Predictions of a model fitted to DFT for possibly hypothetical materials.

Calculations on the Re(0001)–ML antimonene interface with ML-r2SCAN+rVV10 yield a unrelaxed work of separation of 1.57 J/m².

Calculations on the TaS2–ML WSe2 interface with ML-r2SCAN+rVV10 yield a unrelaxed work of separation of 0.35 J/m².

Calculations on the CuZn(110)–ML Sb2Te3 interface with ML-r2SCAN+rVV10 yield a unrelaxed work of separation of 0.82 J/m².

Calculations on the Tl(10-10)–ML HfSe2 interface with ML-r2SCAN+rVV10 yield a unrelaxed work of separation of 0.48 J/m².

Calculations on the NbS2–ML MoTe2 interface with ML-r2SCAN+rVV10 yield a unrelaxed work of separation of 0.37 J/m².

With ML-r2SCAN+rVV10, we obtain for the Ag(110)–ML PdS2 interface a unrelaxed work of separation of 0.81 J/m².

Calculations on the TiC(100)–ML GaSe interface with ML-r2SCAN+rVV10 yield a unrelaxed work of separation of 0.40 J/m².

Calculations on the Sb(01-12)–ML GeS interface with ML-r2SCAN+rVV10 yield a unrelaxed work of separation of 0.40 J/m².